Estimates for ideal, clean interfaces

[ML-estimated r2SCAN+rVV10] BAs(111)B (F-43m) covered by Pt2Te3(0001) (R-3m) (remark: this method failed a lab check: work of separation): ideal work of separation (W_sep) = 0.4 J m⁻²
[ML-estimated r2SCAN+rVV10] Mo-terminated SrMoO3(001) covered by Pb(001) (remark: this method has passed no lab check, and failed one on pairs that react): separation work = 0.93 J m⁻²
[ML-estimated r2SCAN+rVV10] CoAl(100) (Pm-3m) covered by LaPt2(111) (Fd-3m): ideal work of separation (W_sep) = 4.13 J m⁻²
[ML-estimated r2SCAN+rVV10] OsAl2(001) (I4/mmm) covered by GeAsSe(001) (Pnna): ideal work of separation (W_sep) = 1.04 J m⁻²
[ML-estimated r2SCAN+rVV10] Ni2Si(101) covered by TiAl(101) (remark: this method has passed no lab check, and failed one on pairs that react): separation work = 3.79 J m⁻²
[ML-estimated r2SCAN+rVV10] BaMg2P2(0001) (P-3m1) covered by Hf(10-11) (P63/mmc) (remark: this method failed a lab check: work of separation): ideal work of separation (W_sep) = 1.63 J m⁻²
[ML-estimated r2SCAN+rVV10] WSe2(0001) (P63/mmc) covered by AlAsO4(0001) (P3121): ideal work of separation (W_sep) = 0.33 J m⁻²
[ML-estimated r2SCAN+rVV10] GeSb2Te4(0001) (R-3m) covered by Bi2Ru2O7(111) (Fd-3m) (remark: this method failed a lab check: work of separation): ideal work of separation (W_sep) = 0.63 J m⁻²
[ML-estimated r2SCAN+rVV10] SnO2(100) covered by CuAu(101) (remark: this method failed a lab check: a work of adhesion's change between two substrates): separation work = 0.89 J m⁻²
[ML-estimated r2SCAN+rVV10] P4/mmm FePt(001) on I4/mmm Ba2ZrS4(001) (remark: this method failed a lab check: work of separation): ideal work of separation (W_sep) = 1.48 J m⁻²
[ML-estimated r2SCAN+rVV10] P63/mmc Ru(0001) on Pnma BaCu2Se2(001) (remark: this method failed a lab check: work of separation): ideal work of separation (W_sep) = 2.73 J m⁻²
[ML-estimated r2SCAN+rVV10] TaN(10-10) (P-6m2) covered by Al(111) (Fm-3m): ideal work of separation (W_sep) = 1.87 J m⁻²
[ML-estimated r2SCAN+rVV10] MgTe(11-20) (P63mc) covered by Mo2B(001) (I4/mcm) (remark: this method failed a lab check: work of separation): ideal work of separation (W_sep) = 1.71 J m⁻²
[ML-estimated r2SCAN+rVV10] RbF(100) (Fm-3m) covered by MnPt(001) (P4/mmm) (remark: this method failed a lab check: work of separation): ideal work of separation (W_sep) = 0.57 J m⁻²
[ML-estimated r2SCAN+rVV10] WC-terminated W2C(110) covered by Ni(111) (remark: this method has passed no lab check, and failed one on pairs that react): separation work = 4.15 J m⁻²
[ML-estimated r2SCAN+rVV10] BiInO3(110) (Pna21) covered by Pd3Sn(100) (Pm-3m) (remark: this method failed a lab check: work of separation): ideal work of separation (W_sep) = 1.04 J m⁻²
[ML-estimated r2SCAN+rVV10] ZnS(111)A (F-43m) covered by Pm(0001) (P63/mmc) (remark: this method failed a lab check: work of separation): ideal work of separation (W_sep) = 2.05 J m⁻²
[ML-estimated r2SCAN+rVV10] Fm-3m SnF3(110) on I-42d AgGaTe2(110): ideal work of separation (W_sep) = 0.36 J m⁻²
[ML-estimated r2SCAN+rVV10] TiC(110) covered by TiAl(101) (remark: this method has passed no lab check, and failed one on pairs that react): separation work = 4.47 J m⁻²
[ML-estimated r2SCAN+rVV10] Ni3S2(10-11) (R32) covered by Cr3C2(001) (Pnma): ideal work of separation (W_sep) = 3.3 J m⁻²
[ML-estimated r2SCAN+rVV10] Im-3m Cr(110) on P63/mmc Zr3Al3C5(0001): ideal work of separation (W_sep) = 2.65 J m⁻²
[ML-estimated r2SCAN+rVV10] Sn-terminated SrSnO3(010) covered by Al(111) (remark: this method failed a lab check: a work of adhesion's change between two substrates): separation work = 2.05 J m⁻²
[ML-estimated r2SCAN+rVV10] HfSiO4(101) covered by NiAl(110) (remark: this method failed a lab check: a work of adhesion's change between two substrates): separation work = 1.19 J m⁻²
[ML-estimated r2SCAN+rVV10] YPt2(111) (Fd-3m) covered by TiAl3(001) (I4/mmm): ideal work of separation (W_sep) = 3.96 J m⁻²
[ML-estimated r2SCAN+rVV10] Hf5Ge3(10-10) (P63/mcm) covered by Ti2GaC(0001) (P63/mmc): ideal work of separation (W_sep) = 4.18 J m⁻²
[ML-estimated r2SCAN+rVV10] AlTi4N3(0001) (P63/mmc) covered by Ba2Nb5O9(001) (P4/mmm): ideal work of separation (W_sep) = 2.52 J m⁻²
[ML-estimated r2SCAN+rVV10] MoO2(100) (P42/mnm) covered by NbSb2(001) (C2/m): ideal work of separation (W_sep) = 2.37 J m⁻²
[ML-estimated r2SCAN+rVV10] SiO2(001) (I-42d) covered by MgCu2(100) (Fd-3m) (remark: this method failed a lab check: work of separation): ideal work of separation (W_sep) = 3.08 J m⁻²
[ML-estimated r2SCAN+rVV10] AgBr(110) (Fm-3m) covered by NdS2(100) (P21/c): ideal work of separation (W_sep) = 0.84 J m⁻²
[ML-estimated r2SCAN+rVV10] ZrSiO4(110) (I41/amd) covered by MgPd(100) (Pm-3m) (remark: this method failed a lab check: work of separation): ideal work of separation (W_sep) = 1.39 J m⁻²
[ML-estimated r2SCAN+rVV10] PdS2(001) (Pbca) covered by Cu6Sn5(001) (C2/c) (remark: this method failed a lab check: work of separation): ideal work of separation (W_sep) = 0.71 J m⁻²
[ML-estimated r2SCAN+rVV10] Re(10-10) (P63/mmc) covered by ZrGe2(010) (Cmcm): ideal work of separation (W_sep) = 4.36 J m⁻²